{"compound": "In2GaSb3", "space_group": "I-4m2", "system": "(116) surface, from the bulk band edges", "method": "ML-r²SCAN+rVV10", "ionization potential (IP) [eV]": 4.6}
{"compound": "monoclinic Cu2Ta4O11 (10-1) surface", "space_group": "C2/c", "system": "from the bulk band edges", "method": "ML-r2SCAN", "ionization potential (IP) [eV]": 5.9}
{"compound": "monoclinic Ba2V3O9 (10-1) surface", "space_group": "P21", "system": "from the bulk band edges", "method": "ML-HSE06", "ionization potential (IP) [eV]": 6.6}
{"compound": "monoclinic Na2VO(P2O7)", "space_group": "P21/c", "system": "(010) face, from the bulk band edges", "method": "ML-r²SCAN+U", "ionization potential (IP) [eV]": 5.9}
{"compound": "triclinic SnVO(NO4)", "space_group": "P-1", "system": "(010) face, from the bulk band edges", "method": "ML-r²SCAN+U", "ionization potential (IP) [eV]": 6.2}
{"compound": "monoclinic InGe3N5 (10-1) surface", "space_group": "P21/c", "system": "from the bulk band edges", "method": "ML-HSE06", "ionization potential (IP) [eV]": 6.4}
{"compound": "monoclinic GaTaO4 (111) surface", "space_group": "C2/m", "system": "from the bulk band edges", "method": "ML-r2SCAN", "ionization potential (IP) [eV]": 7.6}
{"compound": "trigonal CsRbPbF6 (11-20) surface", "space_group": "P312", "system": "from the bulk band edges", "method": "ML-HSE06", "ionization potential (IP) [eV]": 10.1}
{"compound": "monoclinic MnMoF5 (110) surface", "space_group": "C2/c", "system": "from the bulk band edges", "method": "ML-HSE06", "ionization potential (IP) [eV]": 6.9}
{"compound": "monoclinic Si6B7P7H36 (30-1) surface", "space_group": "C2", "system": "from the bulk band edges", "method": "ML-r2SCAN", "ionization potential (IP) [eV]": 6.8}
{"compound": "monoclinic Ca6Cd3Si3N10 (010) surface", "space_group": "Pm", "system": "from the bulk band edges", "method": "ML-r2SCAN", "ionization potential (IP) [eV]": 3.5}
{"compound": "rhombohedral K2Zr(BO3)2 (10-11) surface", "space_group": "R-3m", "system": "from the bulk band edges", "method": "ML-HSE06", "ionization potential (IP) [eV]": 6.0}